Approximate values from a learned model.

crystal, symmetry, case, functional, E_vac − E_VBM [eV]
Ca2VN3(110) surface, Cmc21, from the bulk band edges, ML-r2SCAN, 3.36